# Approximate values from a learned model for real and hypothetical materials

Within ML-r²SCAN+rVV10 with HSE06 band edges, P3<sub>1</sub>21 GeO<sub>2</sub>(10-10) covered by P-6m2 WC(10-11) (remark: this method failed a lab check) is found to have an n-type barrier height of 1.1 eV.